Estimates for ideal, clean interfaces

| Crystal | Functional | Remark | W_sep [J/m^2] |
|---|---|---|---|
| Fd-3m ScNi2(110) on Pm-3m ScPd3(110) | ML-r2SCAN+rVV10 | - | 4.3 |
| BaNbO3(100) on a BaHCl(001) substrate | ML-r2SCAN+rVV10 | this method failed a lab check: work of separation | 0.4 |